Estimates, from a fitted model

# ML-estimated shear wave velocity [km/s]; ML-estimated melting point [kelvin]
Ag2Se0.9S0.1: 1.19 1100
Eu$_{2}$HgS$_{5}$: 1.96 1300
Zr$_{1.0528}$Hf$_{0.0672}$Ir$_{0.98}$Sb$_{0.9}$: 2.54 2100
rhombohedral AgBr$_{3}$Na$_{2}$ (R-3): 1.55 760
Ni3BaC2: 2.49 1500
Ce$_{3}$Si$_{2}$: 2.32 1600
Rb3Ba3GaSb4: 1.57 1200
NP$_{4}$: 3.56 900